# Learned estimates of DFT results

Task: estimate the ML-DD-RSH-CAM result for F_O in CsK2Ho(PO4)2 in No. 164 (remark: further charges may be stable; 4f levels left out).
Answer: (+/0) charge transition level above the VBM 6.46 eV

Q: What does ML-r2SCAN+rVV10 give for C7H6RbF3N2O2 in No. 2?
A: The effective hole mass is 12.6 m0.

Q: What does ML-r²SCAN give for In and S on each other's sites in Au3InS4 in Pmn21 (charge: 0)?
A: The swap energy ΔE_swap for two nearby atoms is 1.95 eV.

Q: What does ML-r2SCAN+rVV10 give for Li2PtGa (100) in No. 216?
A: The E_vac − EF is 3.28 eV.

Q: What does ML-r²SCAN give for Y2C/ZnS(001)?
A: The specific interfacial energy is -2.41 J/m².

Q: What does ML-r2SCAN+rVV10 give for a Pnma PtSi(100)/R-3 Y6WO12(11-20) junction (remark: this method failed a lab check)?
A: The work per unit area to separate the interface into two free surfaces is 1.63 J/m².

Q: What does ML-r²SCAN give for Cu15TaNb4S20 in No. 111?
A: The shear modulus μ is 25.6 GPa.

Q: What does ML-r2SCAN+rVV10 give for a Pm-3m LaB6(111)/I-42d CuInS2(110) junction (remark: this method failed a lab check)?
A: The work per unit area to separate the interface into two free surfaces is 0.86 J/m².

Q: What does ML-r²SCAN give for CsAu(P3)4 in No. 15?
A: The electron band mass is 1.02 m0.

Q: What does ML-r²SCAN give for Sr11CaSi7Os7 in R3m?
A: The predicted band-gap energy is 0.00 eV.

Q: What does ML-r2SCAN+rVV10 give for amorphous Al18.1B10.4Si10O58.3N3.1 (remark: a learned potential made the glass)?
A: The formation energy is -2.83 eV per atom.

Q: What does ML-HSE06 give for amorphous Si15.9Mg15.1Al6.8Y2O60.2 (remark: a learned potential made the glass)?
A: The predicted Eg (with band tails) is 5.40 eV.

Task: estimate the ML-r²SCAN result for olivine-type NaLuSiO4 (100).
Answer: surface energy σ 1.12 J/m²

Q: What does ML-r2SCAN with HSE06 band edges give for vanadium at the Mn position in MnSn2O4 in No. 135 (remark: further charges may be stable)?
A: The (+/0) charge transition level above the VBM is 1.47 eV.

Q: What does ML-r²SCAN give for Mn5In24 in No. 217?
A: The shear modulus μ is 21.8 GPa.

Q: What does ML-r²SCAN give for Ta3Re8MoN4 in No. 63?
A: The B0 is 363 GPa.

Task: estimate the ML-r2SCAN+rVV10 with HSE06 band edges result for Ni(001) on Li3PO4(010) (lithiophosphate structure).
Answer: Ec − EF at the interface 4.11 eV

Task: estimate the ML-r2SCAN with HSE06 band edges result for Zn vacancy in AgZn2GaS4 in I-42m (remark: further charges may be stable).
Answer: (0/-) charge transition level above the VBM 0.66 eV

Q: What does ML-r²SCAN give for LaAlGeO5 (112) in No. 14?
A: The surface energy σ is 1.16 J/m².

Task: estimate the ML-r2SCAN+rVV10 result for amorphous Zr12.4Si10.2Ta9.2O68.2 (remark: a learned potential made the glass).
Answer: Young's modulus 90 GPa

Q: What does ML-r²SCAN give for GaMg on amorphous Al2O3 (remark: a learned potential made the glass)?
A: The work of separation with slabs frozen at the interface geometry is 1.56 J/m².

Task: estimate the ML-PBEsol result for Sr2ZnSe3 in No. 62.
Answer: formation energy per atom -1.60 eV per atom

Task: estimate the ML-r2SCAN with HSE06 band edges result for ZrFe2 on diamond(001) (remark: this method failed a lab check).
Answer: Ec − EF at the interface 3.89 eV

Task: estimate the ML-r2SCAN+rVV10 result for amorphous Al14.3Ti12.5La8.1Ta1.8O63.2 (remark: a learned potential made the glass).
Answer: formation energy -3.41 eV per atom

Task: estimate the ML-r2SCAN+rVV10 result for Ca2RhB in No. 74.
Answer: predicted band-gap energy 0.00 eV

Q: What does ML-r2SCAN+rVV10 give for Fd-3m ZrW2(100) on R-3 Ba2BiSbO6(10-14) (remark: this method failed a lab check)?
A: The work per unit area to separate the interface into two free surfaces is 3.79 J/m².

Task: estimate the ML-r2SCAN+D4 result for MnNb6Cr3C2I21 in P-1.
Answer: B0 17.2 GPa

Q: What does ML-r²SCAN give for neutral v_Ca in B3 calcium telluride (Ca-rich)?
A: The defect formation enthalpy ΔHf is 5.87 eV.

Q: What does ML-r2SCAN+rVV10 give for PrDyYb2S6 in No. 11?
A: The free-carrier plasma frequency is 0.61 eV.

Q: What does ML-HSE06 + spin-orbit coupling give for the Mg0.6875Hg0.3125Te/InSb heterojunction, (001) orientation, at the in-plane lattice constant of CdTe (remark: this method failed a lab check)?
A: The valence band step from InSb to Hg0.3125Mg0.6875Te is -0.92 eV.

Task: estimate the ML-r2SCAN+rVV10 result for a (131)-oriented surface of germanium selenide (GeSe) in No. 63 (from the bulk band edges).
Answer: VBM depth below vacuum 4.77 eV

Q: What does ML-r2SCAN+rVV10 with HSE06 band edges give for Fd-3m SrPd2(100) on R-3 BaSnF6(11-20) (remark: this method failed a lab check)?
A: The Ec − EF at the interface is 0.46 eV.